Rough figures, taken from calculations and perturbed at random

With approximate HSE06, we obtain for the carbon-magnesium pair (C(O)–Mg(Ga)) in β-Ga2O3 (remark: the host may rearrange around C_O–Mg_Ga(+1)) a (+/2+) double donor level above the valence band of 2.52 eV.

Calculations on F on O's site in HfO2 (space group Pca21) with approximate HSE06 yield a (−/+) transition level above the valence band of 5.77 eV.

Calculations on N on O's site next to Ta on Hf's site in HfZrO4 (space group Pc) (an ordered alloy) with approximate HSE06 yield a (−/0) acceptor level above the valence band of 4.36 eV.

Calculations on a vacancy of N next to interstitial H in beta-Si3N4 (space group P63/m) with approximate HSE06 (remark: the host may rearrange around v_N–H_i(0)) yield a (0/2+) transition level above the valence band of 1.07 eV.

Calculations on B on Si's site next to interstitial H in HfSiO4 (space group I41/amd) with approximate HSE06 yield a (0/+) donor level above the valence band of 0.86 eV.

Calculations on a native oxygen interstitial in monoclinic ZrO2 (space group #14) with approximate HSE06 yield a (0/2+) transition level above the valence band of 0.74 eV.

Calculations on Ge on Y's site next to interstitial O in cubic Y2O3 (space group Ia-3) with approximate HSE06 (remark: Ge_Y–O_i(-1) is lower with its parts further apart) yield a (3−/−) transition level above the valence band of 4.15 eV.

Calculations on the arsenic-oxygen pair (As(Si)–O(i)) in α-quartz SiO2 with approximate HSE06 yield a (−/0) acceptor level above the valence band of 3.08 eV.

With approximate HSE06, we obtain for the selenium-vacancy pair (Se(As)–V(Ga)) in zinc-blende GaAs (space group #216) a (2−/−) double acceptor level above the valence band of 0.11 eV.

With approximate HSE06, we obtain for Zn on In's site next to Zn on In's site in bixbyite In2O3 (space group Ia-3) a (2−/0) transition level above the valence band of 1.81 eV.

Calculations on the silicon-vacancy pair (Si(B)–V(B)) in h-BN (space group #194) with approximate HSE06 (remark: Si_B–v_B(-3) may not be converged) yield a (3−/2−) triple acceptor level above the valence band of 5.31 eV.

With approximate HSE06, we obtain for the titanium-zinc pair (Ti(Al)–Zn(Al)) in w-AlN (remark: at or just beyond a band edge in HSE06) a (2−/−) double acceptor level above the valence band of 5.1 eV.

With approximate HSE06, we obtain for the aluminum-aluminum pair (Al(Si)–Al(Si)) in diamond cubic Si (space group #227) a (−/0) acceptor level above the valence band of 0.67 eV.

With approximate HSE06, we obtain for the aluminum-carbon pair (Al(Si)–C(i)) in 4H-SiC a (−/0) acceptor level above the valence band of 1.74 eV.

With approximate HSE06, we obtain for the gallium-vacancy pair (Ga(Mg)–V(Mg)) in cubic MgO (space group #225) a (0/+) donor level above the valence band of 0.59 eV.

With approximate HSE06, we obtain for the nitrogen-vacancy pair (N(O)–V(O)) in A-La2O3 (remark: the host may rearrange around N_O–v_O(+8); N_O–v_O(+8) may not be converged; N_O–v_O(+7) has rearranged away from the named sites; N_O–v_O(+7) may not be converged; a level of N_O–v_O may be missing) a (7+/8+) transition level above the valence band of 0.48 eV.